Q: What does ML-HSE06 with spin–orbit coupling give for a GaAs/In0.125Al0.4375Ga0.4375P heterostructure (substrate: InP(001)) (remark: this method failed a lab check)?
A: The conduction-band edge of In0.125Al0.4375Ga0.4375P above that of GaAs is 0.23 eV.